* Ge3N4 (Fd-3m), Ta substitutional on Ge: ML-DFT-HSE06 (remark: further charges may be stable) E(-1/0) - E_VBM 3.51 eV
* RuSc3Ge2 (P4/mmm): ML-DFT-r2SCAN formation energy from the elements -0.75 eV/atom
* TiAl(101) in contact with MoSi-terminated Mo5Si3(110) (W5Si3 structure): ML-r2SCAN+rVV10 (remark: this method failed a lab check) interface separation energy 3.99 J/m2
* Be4ZnMgN4 (P-3m1): ML-DFT-r2SCAN shear modulus G 137 GPa
* Al0.9375Ga0.0625Sb/InAs0.75Sb0.25 on GaSb(001): ML-HSE06+SOC (remark: this method failed a lab check) conduction-band offset (second layer minus the first layer) -1.34 eV
* Nb (Im-3m), single yttrium impurity atom: ML-DFT-r2SCAN heat of solution ΔH_sol from the pure element 1.49 eV
* rhombohedral PtCoO2(01-12) on a cubic C(100) substrate: ML-r2SCAN+rVV10 (remark: this method failed a lab check) work of separation per unit area 3.26 J/m2
* amorphous tin-arsenic-selenium-sulfur (12 at.% Sn, 31 at.% As, 40 at.% Se and 17 at.% S): ML-r2SCAN+D3 (remark: a learned potential made the glass) per-atom formation energy -0.10 eV/atom
* monolayer ZrNCl on Nb2CS2: ML-r2SCAN+rVV10 W_ad (unrelaxed) 0.25 J/m2
* Hf2ZrC2 (R-3m), (01-15) face: an ML model of the study of adsorption in HSE06 (starting from r2SCAN's structures) oxygen adsorption energy calculated with the HSE06 hybrid functional -3.34 eV
* Cs2GeH5F (C2/m): ML-DFT-r2SCAN electron effective mass 0.69 mₑ
* Co3PN (Pm-3m), (110) face: ML-DFT-r2SCAN vacuum work function 4.63 eV
* ZrSnSe3 (Pnma), Se vacancy: ML-DFT-HSE06 (remark: further charges may be stable) E(0/+1) - E_VBM 0.81 eV
* LaRh11Al (C2/m), Al and Rh on each other's sites, charge: 0: ML-DFT-r2SCAN formation energy of a close antisite pair 0.22 eV
* In2As8Se15 (F-43m), (111) face: ML-RPBE E_ads(C) from RPBE 4.33 eV
* GaAs0.6875P0.3125/In0.75Ga0.25P on In0.625Al0.375As(001): ML-HSE06+SOC (remark: this method failed a lab check) valence-band offset (first layer minus the second layer) 0.45 eV
* TmNdS3 (P21/m), absolute temperature 300 K: ML-r2SCAN+rVV10 k_L (no isotope scattering) 3.6 W/(m K)
* Fe(110) in contact with BeAl2O4(101) (olivine structure): ML-r2SCAN+rVV10 with HSE06 band edges Schottky barrier height for electrons 4.28 eV
* Ni3Zn5O8 (R-3m): ML-r2SCAN+U electron effective mass 0.268 mₑ
* iron-aluminum-hafnium-phosphorus metallic glass (46 at.% Fe, 18 at.% Al, 15 at.% Hf and 21 at.% P): ML-DFT-r2SCAN (remark: a learned potential made the glass; the modulus is about 15% above a fully relaxed glass's) E 139 GPa
* GeSr2 (Pa-3), (111) surface: ML-DFT-r2SCAN E_surf 0.55 J/m2
* Hg2CaTe2 (R-3m): ML-r2SCAN+rVV10 bulk modulus B_0 35.7 GPa
* ScBi3O6 (R-3), Sc interstitial, at the allowed chemical potentials that minimize its formation energy: ML-r2SCAN with HSE06 band edges (remark: further charges may be stable) defect formation energy at mid-gap 2.47 eV
* trigonal Te(10-10) on top of cubic CsAu(110): ML-r2SCAN+rVV10 with HSE06 band edges valence-band offset (film minus the substrate) 0.09 eV